Output of a DFT surrogate for materials that may not exist (not first-principles results).

Formula & Symmetry & Functional & Estimated VBM–CBM gap [eV] \\
\hline
Tl2CaSe2 & Ibam & ML-HSE06 & 1.7 \\